Throughout this document, values are a machine-learned model's estimates of what the named functional would produce, not calculations or measurements. Some random noise has been added.

According to ML-HSE06 hybrid DFT, the binding energy (positive if they attract) (between neutral defects) for Ag on Be's site next to C on O's site in wurtzite BeO (P63mc) equals 2.4 eV.
Density functional theory with ML-HSE06 hybrid DFT puts the defect-defect binding energy for monolayer MoSe2 containing a vacant Se site and Co at a site normally held by Mo as nearest neighbours (remark: all defects neutral) at about 2.5 eV.
With ML-HSE06 hybrid DFT, the Eb (energy released on pairing) for neutral pair from neutral constituents for Ba on Si's site next to interstitial H in 4H-SiC (P63mc) is 2.7 eV.
Next is a molybdenum interstitial next to a chromium interstitial (Mo$_{i}$–Cr$_{i}$) in zinc-blende SiC, where ML-HSE06 hybrid DFT puts the pairing energy for neutral defects (positive if bound) at 2.8 eV.
Estimated E_bind (positive if bound) for neutral defects for a vacancy of O next to interstitial Sc in β-Ga2O3 (C2/m) (ML-HSE06 hybrid DFT): 0.4 eV.
Next is the Si–vacancy complex (Si_{O}–V_{Sr}) in tetragonal strontium titanate, where ML-HSE06 hybrid DFT puts the binding energy E_b for neutral defects (positive if bound) at 4.1 eV.
The pair binding energy (neutral pair from neutral constituents, positive means attraction) for the complex formed by an interstitial Mn atom and an interstitial Mn atom in hexagonal boron nitride, according to ML-HSE06 hybrid DFT, is 1.11 eV.
In this work, the binding energy (positive if they attract) (between neutral defects) for Br on S's site next to Te on S's site in 2H-WS2 (P63/mmc) at the ML-HSE06 hybrid DFT level is 0.29 eV.
Entry for Cr<sub>i</sub>-Zn<sub>i</sub> in rutile (TiO<sub>2</sub>): ML-HSE06 hybrid DFT binding energy E<sub>b</sub> (neutral defects, energy cost of separating the pair) = 0.1 eV.
Estimated binding energy (positive if they attract) (between neutral defects) for the O<sub>N</sub>-Ge<sub>B</sub> complex in cubic boron nitride (F-43m) (ML-HSE06 hybrid DFT): about 0.7 eV.
With exchange and correlation described by ML-HSE06 hybrid DFT, the association energy (neutral defects, > 0 is attractive) for H(O)-B(i) in cubic scandium sesquioxide is about 1.5 eV.
In ML-HSE06 hybrid DFT, the binding energy (positive if they attract) (between neutral defects) associated with a complex of palladium at an interstitial site and zirconium-site tantalum (Pdᵢ–Ta_Zr) in zircon-type ZrSiO₄ is 1.04 eV.
